This document contains no calculations or measurements, only machine-learned estimates of what each named method would give. Some random noise has been added.

We consider an interstitial S atom held at a single In3V defect in Ge (Fd-3m), for which the ML-HSE06 interstitial binding energy (relative to the existing neutral cluster and a distant neutral interstitial, positive if bound) is 3.9 eV.
ML-HSE06 neutral-state binding energy for substitutional C on the Se site with an added Hf atom on top of the layer as its nearest neighbour in monolayer WSe2: 2.2 eV.
Note that the ML-r2SCAN interfacial dopant segregation energy for substitutional Zn at the Ge(110) face beneath a layer of Nb3Ge (remark: an idealized interface) is -1.0 eV.
Here the complex binding energy (sum of the two neutral formation energies minus that of the neutral pair) for an extra Au atom on the monolayer and the C-on-Se substitution on neighbouring sites in monolayer MoSe2 is given by ML-HSE06 as about 2.0 eV.
Property: pair binding energy (neutral charge states, negative if unbound); system: a defect pair in zinc-blende GaSb with the F_Sb substitutional defect next to the Co_i defect; ML-HSE06 value: 1.85 eV.
The ML-r2SCAN+rVV10 number for the relaxed work of adhesion of Ti-ended TiB2(0001) (aluminium diboride structure) coated with Al3Sc(111), with an amount of Cl equivalent to 0.88 ML at the boundary (remark: this method has passed no lab check, and failed one on pairs that react) is about 0.73 J/m2.
For the Ga/Si(001) heterointerface hosting Be substituting for Si (remark: an idealized interface), the segregation energy expected from ML-r2SCAN is about -1.14 eV.
The ML-HSE06 data give the neutral-pair binding energy for a pair of adjacent defects in Ge comprising interstitial B and Li on a host lattice site as 4.0 eV.
The minimum segregation energy (interface minus semiconductor interior, at the most favourable site) that ML-r2SCAN assigns to an interface between amorphous Ta0.8B0.2O2.3 and Si3Ge(001) containing Fe at an interstitial site (remark: an idealized interface; a learned potential made the glass) is 0.5 eV.
The value we adopt for the ML-r2SCAN+rVV10 interfacial work of separation (both surfaces relaxed, impurity retained by the one that binds it more strongly) of a film of Rh(111) on Al2O3(0001) (corundum structure) with Cl at an areal density of 7.7 nm^-2 at the interface (remark: this method failed a lab check: a work of adhesion's change between two substrates) is about 0.4 J/m².
With the ML-r2SCAN functional, the best-site segregation energy for NbSi2 (CrSi2 type) on SiGe(001) with an interstitial Cr atom at the interface (remark: an idealized interface) works out to -3.33 eV.
For Mn5Si3-type Ti5Si3(10-10) coated with NiAl(110), with 11.9 atoms/nm² of N at the boundary (remark: not checked against measurements), the relaxed work of separation (impurity left on the energetically preferred surface) expected from ML-r2SCAN is 1.4 J/m².
Within ML-HSE06, the neutral complex binding energy for BN (P63/mmc) containing the Cr_B substitutional defect and P substituting for N as nearest neighbours comes to 1.76 eV.
Density functional theory with ML-HSE06 puts the binding energy (energy released when two neutral defects form a neutral pair) for the Ru_i defect in the first coordination shell of one Co atom in an interstitial position in SiGe, ordered as zinc blende (the real alloy is random) at about 1.0 eV.
Evaluating the work of adhesion (energy per area to part the interface into relaxed surfaces, leaving the impurity where the energy is lower) for the interface between Ag(111) and pseudobrookite-type Ta3N5(110) containing 12.5 atoms/nm² of B (remark: not checked against measurements) with ML-r2SCAN gives about 1.27 J/m2.
With exchange and correlation described by ML-r2SCAN, the segregation energy (energy change on moving the dopant from inside the semiconductor to its most stable interface site) for one P atom in place of a host Si atom at the interface of Si(001) with an overlayer of Pd5B2 (remark: an idealized interface) is -1.19 eV.
